The (210) surface of Zr₁₀Re₂B₉ (No. 216) was studied in ML-r²SCAN, where its WF equals 3.60 eV.
ScMgGeCl (No. 166) was studied in ML-r²SCAN+rVV10, where its average electron effective mass equals 0.56 m_e.
Within ML-r²SCAN with HSE06 band edges, GaAs(001) contacted by CuSe₂ (remark: this method failed a lab check) is found to have a Schottky barrier to the conduction band of 0.79 eV.
a CdSe/In₀.₅Al₀.₅As heterostructure, (001) orientation, at the in-plane lattice constant of Zn₀.₁₂₅Cd₀.₈₇₅Se was studied in ML-HSE06+SOC (remark: this method failed a lab check), where its CBM of In₀.₅Al₀.₅As relative to CdSe equals 0.49 eV.
Within ML-r²SCAN+rVV10 with HSE06 band edges, an α-Ti₃AlC₂(0001)/α-SnWO₄(100) stack (remark: this method failed a lab check) is found to have a Schottky barrier to the conduction band of 0.09 eV.
Within ML-r²SCAN+U, the (010) surface of MgAl(PO₄)F₂ (No. 14) (from the bulk band edges) is found to have an E_vac − E_VBM of 8.75 eV.
RuPS (No. 14) was studied in ML-r²SCAN+rVV10, where its incompressibility equals 185 GPa.
The (010) surface of Ca₂Te₄O₁₁ (No. 2) (from the bulk band edges) was studied in ML-HSE06, where its E_vac − E_VBM equals 7.03 eV.
cubic DyH₂(110) on tetragonal Ga₂AsP(001) [zincblende (100)] was studied in ML-r²SCAN+rVV10 (remark: this method failed a lab check), where its W_sep equals 1.89 J/m².
amorphous LaHfSiOx (La:Hf:Si = 63:20:17) was studied in ML-r²SCAN (remark: a learned potential made the glass), where its total dielectric constant (electronic + ionic) equals 20.7.
ScWMoB₆ (No. 55) was studied in ML-HSE06, where its estimated bandgap energy equals 0.00 eV.
NaLuS₂ (sodium lutetium sulfide) (No. 166) was studied in ML-r²SCAN+rVV10, where its ΔEf equals -2.14 eV atom⁻¹.
Rb2Sr6Zn5SbP7 (P-1) (at 300 K) was studied in ML-r²SCAN+rVV10, where its lattice thermal conductivity κ_pure of isotopically pure material equals 1.76 W/m·K.
Within ML-r²SCAN, the point defect Va_Si (q = 0) in Sr₂Si (distrontium silicide) (No. 62) (Si-rich) is found to have an energy of formation of 2.33 eV.
Within ML-r²SCAN, AlSb(001) contacted by TaNi₃ is found to have an areal energy density of the interface of 0.76 J/m².
Within ML-r²SCAN, PtRh2O4 (Fd-3m) is found to have a G of 43.3 GPa.
Within ML-PBEsol, the (101) surface of Bi4YOTa4 (C2/m) is found to have a WF of 4.03 eV.
amorphous Si-Hf-O-N (cation ratio Si:Hf = 94:6, N/(N+O) = 0.35) was studied in ML-r²SCAN (remark: a learned potential made the glass), where its total dielectric constant (electronic + ionic) equals 5.98.
GaOCl (P-3m1) was studied in ML-HSE06, where its estimated bandgap energy equals 4.68 eV.
an Al₀.₅₆₂₅Ga₀.₄₃₇₅N/Mg₀.₁₂₅Cd₀.₁₂₅Zn₀.₇₅O heterostructure, (0001) orientation, at the in-plane lattice constant of GaN was studied in ML-HSE06+SOC (remark: this method failed a lab check), where its CBM of Mg₀.₁₂₅Cd₀.₁₂₅Zn₀.₇₅O relative to Al₀.₅₆₂₅Ga₀.₄₃₇₅N equals -1.21 eV.
tetragonal TiSb₂(101) on cubic TiW(111) [bcc (111)] was studied in ML-r²SCAN+rVV10 (remark: this method failed a lab check), where its W_sep equals 3.55 J/m².
SrZr2Pd9 (P4/mmm) was studied in ML-r²SCAN, where its G equals 67 GPa.
Within ML-HSE06+SOC, an In₀.₇₅Al₀.₁₂₅Ga₀.₁₂₅P/Al₀.₅Ga₀.₅Sb heterostructure, (110) orientation, at the in-plane lattice constant of In₀.₄₁Al₀.₅₉As (remark: this method failed a lab check) is found to have a VBM of In₀.₇₅Al₀.₁₂₅Ga₀.₁₂₅P relative to Al₀.₅Ga₀.₅Sb of -1.23 eV.
Within ML-r²SCAN, I6Al2B (Fm-3m) is found to have a ΔEf of -0.42 eV atom⁻¹.